Output of a DFT surrogate for real and hypothetical materials (not calculations)

ML-HSE06 predicts that Li2CdGeO4 (I-42m) has a predicted band gap of 3.9 eV. ML-HSE06 predicts that Mg4Pd2GeB (P-6m2) has a predicted band gap of 0.0 eV. ML-HSE06 predicts that Nd2MgSe4 (Fd-3m) (remark: 4f levels left out) has a predicted band gap of 1.9 eV. ML-HSE06 gives CuTaF8 (P21212) a predicted band gap of 3.6 eV. ML-HSE06 predicts that Pt3Ga2Ge2 (C2/m) has a predicted band gap of 0.0 eV. ML-HSE06 predicts that ScAgPtIn (F-43m) has a predicted band gap of 0.0 eV. an ML model of an optimally tuned hybrid with spin-orbit coupling predicts that BaB2O4 (Pbcn) has a predicted band gap of 8.5 eV. ML-HSE06 predicts that SrBi2Pd5F28 (I4/mcm) has a predicted band gap of 3.2 eV.